The numbers that follow are not calculations or measurements: all are machine-learned estimates of what the specified method would give. Some random noise has been added.

At the surrogate r2SCAN level, the relaxed work of adhesion for Nb(110) on ZrO₂(210) (polar orthorhombic hafnia type) with an amount of silicon equivalent to 0.20 ML between them (remark: not checked against measurements) is 1.4 J m⁻².
Using surrogate r²SCAN+rVV10, we find that the impurity-modified work of separation for an interface holding hydrogen at an areal density of 11.4 nm^-2 between TiN(001) and Al-terminated 211 MAX-type Ti₂AlC(0001) (remark: this method has passed no lab check, and failed one on pairs that react) is about 1.4 J m⁻².
We consider an interface holding an amount of carbon equivalent to 1 ML between Ag(001) and W-terminated tungsten carbide-type WC(0001) (remark: this method has passed no lab check, and failed one on pairs that react), for which the surrogate r²SCAN+rVV10 relaxed adhesion energy (work per area to split the interface, minimized over which surface keeps the impurity) is 2.2 J m⁻².
For a system consisting of Ni(001) deposited over hydrogen at 11.2 atoms per nm² on β-NaFeO2-type LiGaO₂(010) (remark: not checked against measurements), the surrogate r2SCAN separation energy per unit area (after relaxation, impurity kept on the side that minimizes the energy) is 1.11 J m⁻².
Result for the Mg(0001)-on-rock salt-type ZrC(001) interface carrying carbon at an areal density of 4.9 nm^-2 (remark: not checked against measurements), surrogate r2SCAN level, relaxed separation work: about 1.6 J m⁻².
For the Ru(0001)/rutile-type OsO₂(110) interface after the addition of 11.6 atoms/nm² of hydrogen (remark: not checked against measurements), surrogate r2SCAN gives the relaxed separation work (lower of the values for leaving the impurity on the film or on the substrate) as about 1.07 J m⁻².
For the Pd(001)/tugarinovite-type MoO₂(100) junction incorporating aluminum at a coverage of 0.80 ML (remark: this method has passed no lab check, and failed one on pairs that react), the surrogate r²SCAN+rVV10 work of separation after relaxation is 2.4 J m⁻².
For the NiAl(110)/α-MoB-type WB(112) interface with manganese at an areal density of 7.8 nm^-2 (remark: this method has passed no lab check, and failed one on pairs that react), the surrogate r²SCAN+rVV10 impurity-modified work of separation is about 3.7 J m⁻².
Going by surrogate r²SCAN+rVV10, the impurity-modified work of separation for the Au(111)/Co-terminated FeSi-type CoSi(111) boundary decorated with an amount of chlorine equivalent to 0.62 ML (remark: this method has passed no lab check, and failed one on pairs that react) should be 0.4 J m⁻².
We report the surrogate r2SCAN relaxed work of adhesion for the Cu(001)/wurtzite-type ZnO(101̄0) stack with hydrogen at an areal density of 9.0 nm^-2 between the layers (remark: not checked against measurements) as 1.0 J m⁻².
Estimated work of adhesion (energy per area to part the interface into relaxed surfaces, leaving the impurity where the energy is lower) for the Zr(0001)-on-Hf-terminated aluminium diboride-type HfB₂(0001) interface carrying hydrogen at a dose of 1.3e15 cm^-2 (remark: this method has passed no lab check, and failed one on pairs that react) (surrogate r²SCAN+rVV10): about 2.5 J m⁻².
Surrogate r²SCAN+rVV10 predicts the relaxed work of separation for the Cu(001)/ZrO2-terminated cubic perovskite-type BaZrO₃(001) boundary decorated with 12.5 atoms/nm² of hydrogen (remark: this method failed a lab check: a work of adhesion's change between two substrates) to be 0.99 J m⁻².
The predicted relaxed work of separation (impurity left on the energetically preferred surface) for NiAl(110) on rock salt-type TiC(110) with an amount of sulfur equivalent to 0.14 ML trapped beneath the film (remark: this method has passed no lab check, and failed one on pairs that react), using surrogate r²SCAN+rVV10, is 2.83 J m⁻².
Within the surrogate r2SCAN approximation, the interfacial work of separation for the In(101)/Ti-terminated Mn5Si3-type Ti₅Si₃(0001) boundary decorated with 11.2 atoms of carbon per square nanometre (remark: not checked against measurements) takes the value 0.9 J m⁻².
